Estimated by a model fitted to DFT

Task: estimate the ML-r²SCAN+rVV10 result for C2/c Ta2O5(100) on Cmc21 Si2N2O(100).
Answer: ideal work of separation 3.05 J m-2